IrOs2? ML-estimated enthalpy of formation from the elements is -0.02 eV/atom.

CaGd2HfO6? ML-estimated thermal conductivity κ is 3.87 W m⁻¹ K⁻¹.

GdNbTaTiV? ML-estimated characteristic Debye temperature is 242 K.

CaTl2Se4? ML-estimated forbidden gap is 2.11 eV.